EuCo₂Si₂ (space group I4/mmm) was studied in ML-r2SCAN, where its bulk modulus B0 equals 107 GPa.

Within ML-HSE06, the AgZn₂GaS₄(001) surface (space group I-42m) (from the bulk band edges) is found to have an ionization potential (IP) of 6.19 eV.